tetragonal Ca5Al5Ga5Se12S8 (I-4, #82), (100) slab by ML-DFT-r2SCAN → ionization potential (IP) 5.95 eV
cubic yttrium(III) nitride (YN) (Fm-3m, #225), (511) slab by ML-r2SCAN+rVV10 → ionization potential (IP) 3.27 eV
monoclinic LiTmYVO6 (P21, #4), (10-1) slab by ML-DFT-r2SCAN (remark: 4f levels left out) → ionization potential (IP) 6.28 eV
AlNb3O6 (P63/mcm), (0001) surface by ML-DFT-r2SCAN → ionization potential (IP) 4.11 eV
monoclinic TlCoF4 (P21/m, #11), (100) slab by ML-r2SCAN+rVV10 → ionization potential (IP) 6.35 eV
K2CdZnF6 (Fm-3m), (221) surface by ML-DFT-r2SCAN → ionization potential (IP) 6.65 eV
orthorhombic BaTiSi2GeO9 (Ama2, #40), (131) slab by ML-DFT-r2SCAN → ionization potential (IP) 6.82 eV
RbLiZr4ScN7 (P-3m1), (0001) surface by ML-DFT-r2SCAN → ionization potential (IP) 1.21 eV
ScF3 (R-3c), (01-12) surface by ML-DFT-r2SCAN → ionization potential (IP) 10.05 eV
CsPaO3 (Pm-3m), (100) surface by ML-r2SCAN+rVV10 → ionization potential (IP) 4.13 eV
rhombohedral GdAlO2 (R3, #146), (11-20) slab by ML-DFT-r2SCAN → ionization potential (IP) 3.40 eV
orthorhombic Ge2ON2 (Ima2, #46), (010) slab by ML-DFT-r2SCAN → ionization potential (IP) 6.82 eV
Ga10Sn2Ge3Cl40 (P-1), (001) surface by ML-r2SCAN+rVV10 → ionization potential (IP) 7.43 eV
orthorhombic MgAl2Se4 (Cmmm, #65), (100) slab by ML-r2SCAN+rVV10 → ionization potential (IP) 6.01 eV
orthorhombic CdMgSe2 (Pna21, #33), (120) slab by ML-r2SCAN+rVV10 → ionization potential (IP) 6.26 eV
orthorhombic BaIn2O4 (Cmcm, #63), (130) slab by ML-DFT-r2SCAN → ionization potential (IP) 4.63 eV
monoclinic CaLa2Se4 (P2/m, #10), (111) slab by ML-r2SCAN+rVV10 → ionization potential (IP) 5.28 eV
orthorhombic IrAsS (Pmn21, #31), (110) slab by ML-r2SCAN+rVV10 → ionization potential (IP) 5.25 eV
monoclinic Cs3TlY2Te6 (C2/c, #15), (010) slab by ML-DFT-r2SCAN → ionization potential (IP) 4.17 eV
Rb4SrBi2 (Pbca), (310) surface by ML-DFT-r2SCAN → ionization potential (IP) 2.17 eV
orthorhombic RbScF4 (Cmcm, #63), (100) slab by ML-r2SCAN+rVV10 → ionization potential (IP) 7.63 eV
Zr3HfO8 (P-1), (-112) surface by ML-DFT-r2SCAN → ionization potential (IP) 6.80 eV
ZnSc2GeN4 (I-42m), (102) surface by ML-DFT-r2SCAN → ionization potential (IP) 4.33 eV
monoclinic K3I2Cl (C2/m, #12), (201) slab by ML-r2SCAN+rVV10 → ionization potential (IP) 5.76 eV